Estimated by a model fitted to DFT

compound; space group; case; functional; complex binding energy for total charge -3 [eV]
HfO2; Pca21; Cd_Hf-Y_Hf complex; surrogate HSE06; -0.25